ML-r2SCAN+U shifted to the HSE06 gap gives Mn3Na3Ge2O16 (Cm) a direct optical absorption coefficient α at λ = 589 nm of 0.1 per μm. ML-r2SCAN+rVV10 shifted to the HSE06 gap predicts that C21H18Si (P-1) has a direct optical absorption coefficient α at λ = 589 nm of 0.0 per μm. ML-r2SCAN+U+rVV10 shifted to the HSE06 gap predicts that TiBr2At (Amm2) has a direct optical absorption coefficient α at λ = 589 nm of 0.1 per μm. ML-r2SCAN shifted to the HSE06 gap gives Hg2CoO2F (C2/m) a direct optical absorption coefficient α at λ = 589 nm of 0.1 per μm.